| Crystal | Space group | Case | Theory | Remark | Result |
|---|---|---|---|---|---|
| Sr9Cd2CoZr12O36 | P1 | - | ML-DFT-HSE06 | - | estimated energy band gap 4.4 eV |
| Cu4Au2Pt | I4/mmm | - | ML-DFT-r2SCAN | - | E_form -0.1 eV atom⁻¹ |
| P dissolved in Ni at 650 K | - | - | ML-DFT-r2SCAN | - | GB segregation free energy -1.0 eV |
| SrZr₄Si₃ | P4/mmm | - | ML-DFT-r2SCAN | without LO-TO splitting | top zone-centre optical mode 344 cm⁻¹ |
| KNa₂BO₃ | Pmmn | substitutional Mg on the Na site, at the chemical potential limit most favorable to the defect | ML-r²SCAN with HSE06 band edges | further charges may be stable | ΔH_f (E_F = E_VBM + E_g/2) -0.1 eV |
| InTiTaO₆ | P312 | O vacancy, at the chemical potential limit most favorable to the defect | ML-r²SCAN with HSE06 band edges | further charges may be stable | ΔH_f (E_F = E_VBM + E_g/2) -0.2 eV |
| La₂Al₂GeS₈(011) surface | Cmc2₁ | - | ML-DFT-r2SCAN | - | surface energy 0.5 J/m² |
| amorphous HfO₂ covered by Ga₃Pt | - | - | ML-DFT-r2SCAN | a learned potential made the glass; this method failed a lab check | effective work function 3.9 eV |
| ordered Ba₀.₂₅Sr₀.₇₅O | Pnna | - | ML-DFT-r2SCAN | - | E_form -2.9 eV atom⁻¹ |
| amorphous Ni66Ca24Al10 oxynitride with 52% N | - | - | ML-r²SCAN+rVV10 | a learned potential made the glass | ρ 4.6 g/cm3 |
| RhPdZnAl | P4mm | Al_Zn–Zn_Al double antisite, charge: 0 | ML-DFT-r2SCAN | - | swap energy ΔE_swap for two nearby atoms 0.1 eV |
| aluminium antimonate(011) surface | P2/c | from the bulk band edges | ML-DFT-r2SCAN | - | E_vac − E_VBM 7.8 eV |
| rock-salt CdO (100) with an aragonite-type LaBO₃ (101) overlayer | - | - | ML-r²SCAN+rVV10 | this method failed a lab check | work of separation per unit area 0.9 J/m² |
| SrVO3 on InAs(001) | - | - | ML-DFT-r2SCAN | - | specific interfacial energy 0.1 J/m² |
| InAlF6 | R-3 | (10-14) surface, from the bulk band edges | ML-DFT-HSE06 | - | E_vac − E_VBM 12.1 eV |
| PdZn₆Ge₂O₉ | Fm3̄m | substitutional I on the O site | ML-DFT-HSE06 | further charges may be stable | (0/+) CTL above the VBM 1.9 eV |
| Sc₂TeSe₂ | Fddd | - | ML-DFT-r2SCAN | - | ε_∞ (r2SCAN) 10 |
| film of rhombohedral GeTe (112̄0) on orthorhombic MgTe₂O₅ (001) | - | - | ML-r²SCAN+rVV10 with HSE06 band edges | - | valence band offset E_v(GeTe) − E_v(MgTe₂O₅) 0.7 eV |
| amorphous silicon yttrium oxynitride (Si₀.₈₂Y₀.₁₈O₁.₁₈₄N₀.₄₈₄) | - | - | an ML model of a learned potential | - | ρ 3.1 g/cm3 |
| BiOBr monolayer supported on TaSe₂ | - | - | ML-r²SCAN+rVV10 with HSE06 band edges | this method failed a lab check | n-type barrier height 0.7 eV |
| 4H-SiC (0001) covered by Sc₃Si₅ | - | - | ML-r²SCAN with HSE06 band edges | this method failed a lab check | n-type barrier height 1.2 eV |
| amorphous Nb47Al41Cr12 oxide | - | - | ML-r²SCAN+rVV10 | a learned potential made the glass | formation energy E_f -2.9 eV atom⁻¹ |
| Pa₃AuN(100) surface | Pnma | - | ML-DFT-r2SCAN | - | electron work function 3.2 eV |
| P63/mmc Pm(0001) on P63/mmc BN(0001), fit 2 | - | - | ML-r²SCAN+rVV10 | this method failed a lab check | work of separation per unit area 0.5 J/m² |
| Cu | Im-3m | dilute Au solute | ML-DFT-r2SCAN | - | heat of solution with respect to the pure elemental solute 0.1 eV |
| AlB₂Rh₆Se | P4/mmm | - | ML-DFT-r2SCAN | - | unscreened plasma frequency 3.5 eV |
| Ba₆SnN₂ | C2/c | - | ML-DFT-r2SCAN | - | intrinsic resistivity at 300 K 173 μΩ cm |
| Li₃SmSb₂ | P3̄m1 | Li_Sm–Sm_Li double antisite, charge: 0 | ML-DFT-r2SCAN | - | swap energy ΔE_swap for two nearby atoms 1.8 eV |
| Fe₃Ru₂Ir₃(101) surface | P4mm | - | ML-DFT-r2SCAN | - | surface energy 2.8 J/m² |
| cubic LaCd (100)/orthorhombic Ba₂PdF₆ (100) contact | - | - | ML-r²SCAN+rVV10 with HSE06 band edges | this method failed a lab check | n-type barrier height 0.8 eV |
| Ir2Pt3In | R-3m | (11-20) surface | ML-DFT-r2SCAN | - | electron work function 4.9 eV |
| amorphous ZrO₂ covered by W₃Pb | - | - | ML-DFT-r2SCAN | a learned potential made the glass | unrelaxed W_ad 0.6 J/m² |